Estimates, from a fitted model

# ML-estimated microhardness [gigapascals]; ML-estimated room-temperature thermal conductivity [W/(m K)]
Sc2VIr5Ge2 is 8.6 4.07
Ba5Eu2Mg2As6 is 2.71 1.11
Cu<sub>0.0095</sub>Ag<sub>0.0005</sub>Bi<sub>0.01</sub>Te<sub>1.98</sub>Ir<sub>0.93</sub>Pt<sub>0.03</sub>S<sub>0.04</sub> is 2.36 3.65
Cr<sub>7</sub>Sb<sub>3</sub> is 4.48 5.2
B<sub>4</sub>Ta is 28.3 61
Ir<sub>3</sub>CeB is 8.9 6.1
ZnCo<sub>2</sub> is 2.90 43.5
TiB<sub>1.94</sub>Pt<sub>0.06</sub> is 26.5 78
Hf<sub>3</sub>Al<sub>1.1</sub>Si<sub>0.9</sub> is 10.7 13.8
TaTm<sub>3</sub> is 1.24 11.0
Cu<sub>1.1</sub>Pt<sub>0.83</sub>Pd<sub>0.07</sub>Au<sub>0.07</sub>Bi<sub>0.97</sub>S<sub>2.96</sub> is 1.47 1.14
Zr0.91Ta0.09 is 2.23 10.9
Ca2As2Ir2O11 is 7.6 5.0
ScHfSb [Im-3m, no. 229] is 4.57 12.2
Os<sub>8</sub>Lu<sub>3</sub>B<sub>6</sub> is 14.4 11.0
NbSc2 is 1.73 15.0
LaGaSe3 is 2.79 0.92
NiV<sub>2</sub> [I4/mcm, no. 140] is 7.2 13.0
Yb<sub>0.02</sub>MgSiN<sub>1.8</sub>Cl<sub>0.2</sub>O<sub>0.03</sub> is 13.4 8.9
NdFe2Si2 [I4/mmm] is 6.6 13.9
WGe<sub>0.0564</sub>N<sub>0.8836</sub> is 20.8 17.4
Ti0.93W0.07C is 30.8 33.3
SrGdTlS3 is 1.85 1.01
Mg<sub>6</sub>Au<sub>6</sub>Gd is 3.09 29.0